Estimates for ideal, clean interfaces

Cu3Au(111) on KMgF3(110) (cubic perovskite structure)
functional: estimated r2SCAN+rVV10
remark: this method failed a lab check: a work of adhesion's change between two substrates
work of separation: 0.48 J/m²

VB(111) grown on GaSb(110)
functional: estimated r2SCAN+rVV10
remark: this method failed a lab check: work of separation
work of separation: 1.9 J/m²

Ru(10-11) grown on β-Co(100)
functional: estimated r2SCAN+rVV10
work of separation: 4.83 J/m²

TlBiS2(10-14) grown on Mg3Sb2(0001)
functional: estimated r2SCAN+rVV10
work of separation: 1.03 J/m²

Fm-3m VN(100) on Fm-3m PbF2(111)
functional: estimated r2SCAN+rVV10
remark: this method failed a lab check: work of separation
work of separation: 0.76 J/m²

Cmc21 MoP2(111) on R-3m Bi(0001)
functional: estimated r2SCAN+rVV10
work of separation: 0.79 J/m²

Ba3V2O8(0001) grown on Mg3Nb6O11(0001)
functional: estimated r2SCAN+rVV10
work of separation: 1.9 J/m²

Co2Si(100) grown on HfSi(001)
functional: estimated r2SCAN+rVV10
work of separation: 5.02 J/m²

I-4 Ni3P(110) on Fm-3m YPo(100)
functional: estimated r2SCAN+rVV10
work of separation: 1.9 J/m²

Co2AlSi2(0001) grown on Sb2Te(0001)
functional: estimated r2SCAN+rVV10
work of separation: 0.69 J/m²

TiH2(101) grown on BaCO3(001)
functional: estimated r2SCAN+rVV10
remark: this method failed a lab check: work of separation
work of separation: 0.39 J/m²

Ba(110) in contact with NbC(110)
functional: estimated r2SCAN+rVV10
remark: this method has passed no lab check, and failed one on pairs that react
work of separation: 2.31 J/m²

Co(0001) in contact with Sn-terminated CaSnO3(010)
functional: estimated r2SCAN+rVV10
remark: this method failed a lab check: a work of adhesion's change between two substrates
work of separation: 1.99 J/m²

Rh(111) grown on SrSb2O6(10-11)
functional: estimated r2SCAN+rVV10
remark: this method failed a lab check: work of separation
work of separation: 1.61 J/m²

LiGa(100) grown on SrSn2As2(0001)
functional: estimated r2SCAN+rVV10
work of separation: 0.59 J/m²

Pnma Nb2C(011) on Pm-3m MgAu(111)
functional: estimated r2SCAN+rVV10
work of separation: 2.4 J/m²

Sc2Si2O7(010) grown on NiF2(100)
functional: estimated r2SCAN+rVV10
work of separation: 1.01 J/m²

Pd(001) in contact with HfGeO4(112)
functional: estimated r2SCAN+rVV10
remark: this method failed a lab check: a work of adhesion's change between two substrates
work of separation: 1.66 J/m²

TaN(10-10) [P-6m2] grown on Ni(110)
functional: estimated r2SCAN+rVV10
work of separation: 2.78 J/m²

CuAu(101) on TiSi-ended Ti5Si3(10−11) (Mn5Si3 structure)
functional: estimated r2SCAN+rVV10
remark: this method has passed no lab check, and failed one on pairs that react
work of separation: 3.16 J/m²

InF3(01-12) grown on Bi2GeTe4(0001)
functional: estimated r2SCAN+rVV10
work of separation: 0.28 J/m²

Rh(111) grown on Ge3N4(10-10)
functional: estimated r2SCAN+rVV10
remark: this method failed a lab check: work of separation
work of separation: 2.38 J/m²

Pt2Si(101) grown on TeO2(100)
functional: estimated r2SCAN+rVV10
remark: this method failed a lab check: work of separation
work of separation: 0.58 J/m²

Pnma PdGe(101) on Fm-3m TiN(100)
functional: estimated r2SCAN+rVV10
work of separation: 1.34 J/m²